Properties predicted by machine learning for real and hypothetical materials (not simulated directly):

With ML-r2SCAN+rVV10, we obtain for NaAlF4(010) [Cmcm] on a SiO2(001) [I-42d] substrate (remark: this method failed a lab check) a work of separation per unit area of 1.04 J/m². Calculations on P-6m2 MoC(10-10) on Pm-3m SrTiO3(110), fit 2 with ML-r2SCAN+rVV10 (remark: this method failed a lab check) yield a work of separation per unit area of 1.22 J/m². Calculations on BeS(110) [F-43m] on a TmNiSb(100) [F-43m] substrate with ML-r2SCAN+rVV10 (remark: this method failed a lab check) yield a work of separation per unit area of 0.91 J/m². Calculations on I4/m Zr5Te4(100) on Pmn21 Ag3PS4(010) with ML-r2SCAN+rVV10 (remark: this method failed a lab check) yield a work of separation per unit area of 0.66 J/m². Calculations on P21/c GeS2(001) on I-42d CuGaS2(110) with ML-r2SCAN+rVV10 (remark: this method failed a lab check) yield a work of separation per unit area of 0.23 J/m². With ML-r2SCAN+rVV10, we obtain for Ti3AlC2(0001) [P63/mmc] on a ZrN(100) [Fm-3m] substrate (remark: this method failed a lab check) a work of separation per unit area of 2.75 J/m². Calculations on Nb5Se4(110) [I4/m] on a CaTiO3(010) [Pnma] substrate with ML-r2SCAN+rVV10 (remark: this method failed a lab check) yield a work of separation per unit area of 1.01 J/m². Calculations on HgIn(10-14) [R-3m] on a NiSb2(101) [Pnnm] substrate with ML-r2SCAN+rVV10 (remark: this method failed a lab check) yield a work of separation per unit area of 1.17 J/m². Calculations on P63mc MoN(11-20) on Cmcm BaCu4S3(021) with ML-r2SCAN+rVV10 (remark: this method failed a lab check) yield a work of separation per unit area of 1.93 J/m². Calculations on PbS(100) [Fm-3m] on a Ca2Ge(100) [Pnma] substrate with ML-r2SCAN+rVV10 (remark: this method failed a lab check) yield a work of separation per unit area of 1.12 J/m². Calculations on PrHg(110) [Pm-3m] on a CoSi2(111) [Fm-3m] substrate with ML-r2SCAN+rVV10 (remark: this method failed a lab check) yield a work of separation per unit area of 2.61 J/m². With ML-r2SCAN+rVV10, we obtain for P42/mnm MgF2(100) on I41/a BaWO4(001) (remark: this method failed a lab check) a work of separation per unit area of 0.79 J/m².